Q: What does ML-r2SCAN+rVV10 and HSE06 give for BiCdO2F [Pnma]?
A: The ε_inf is 4.10.

Q: What does ML-r2SCAN and r2SCAN+rVV10 give for LaSbTe3 [R3m]?
A: The ε_inf is 16.9.

Task: estimate the ML-r2SCAN and HSE06 result for Sr2Zn(AlO3)2 [P21/c].
Answer: ε_inf 2.92

Task: estimate the ML-HSE06 result for Cu(SbF6)F [Imma].
Answer: ε_inf 1.98

Task: estimate the ML-r²SCAN result for Mg2HgS3 [Cmc2_1].
Answer: ε_inf 4.75

Task: estimate the ML-HSE06 result for Ca4Mn3Si3Ni4O20 [P1].
Answer: ε_inf 4.14

Task: estimate the ML-HSE06 result for AgGaTeS [Cc].
Answer: ε_inf 7.37

Q: What does ML-r²SCAN give for Ba3In2Si3O12 [Ia-3d]?
A: The ε_inf is 3.35.

Task: estimate the ML-r²SCAN result for LuAl3Mo6O24 [C2/c].
Answer: electronic contribution to the dielectric constant from r2SCAN 3.16

Q: What does ML-r2SCAN+U and HSE06 give for Fe3O2F4 [Cmmm]?
A: The ε_inf is 3.68.

Task: estimate the ML-HSE06 result for C9H19NO7 [P1].
Answer: ε_inf 2.35

Q: What does ML-r²SCAN give for K3RbLi4N8O24 [I-4]?
A: The ε_inf is 2.16.

Q: What does ML-HSE06 give for TlReCl4 [P-1]?
A: The ε_inf is 4.29.

Q: What does ML-r²SCAN give for LiReO4 [I4_1cd]?
A: The electronic contribution to the dielectric constant from r2SCAN is 2.64.

Q: What does ML-r²SCAN give for Sr2SiO4 [P2_1/m]?
A: The electronic contribution to the dielectric constant from r2SCAN is 2.88.

Q: What does ML-r²SCAN give for Ba2Al2Se5 [I-42m]?
A: The ε_inf is 5.05.

Q: What does ML-r2SCANh give for YTaPo4 [I-4]?
A: The ε_inf is 10.1.

Q: What does ML-r²SCAN give for Y4As2O4S5 [P1]?
A: The electronic contribution to the dielectric constant from r2SCAN is 6.43.

Task: estimate the ML-r²SCAN result for BaSr15PdW8O41 [P2_1].
Answer: ε_inf 4.13

Task: estimate the ML-r²SCAN result for SrPrAlO4 [I4mm].
Answer: electronic contribution to the dielectric constant from r2SCAN 3.96

Q: What does ML-r2SCAN+U and HSE06 give for K4GaFeRu2O12 [P-1]?
A: The ε_inf is 5.56.

Q: What does ML-r²SCAN give for TaF5 [Pnma]?
A: The ε_inf is 2.25.

Task: estimate the ML-HSE06, on the structure from r2SCAN+U result for CaLaMgSbO6 [P2_1].
Answer: ε_inf 3.68

Q: What does ML-r²SCAN give for ZrNF [P21/c]?
A: The ε_inf is 5.56.